Machine-learning estimates, not calculations

When GaN(101̄0) with a Ru(0001) overlayer is calculated with ML-estimated r2SCAN+rVV10 (remark: this method failed its lab check), the work of interfacial separation per unit area is 2.57 J m-2. When the Ge₂ON₂(010)/Ca₂V₂O₇(100) interface is calculated with ML-estimated r2SCAN+rVV10, the interface separation energy is 1.52 J m-2.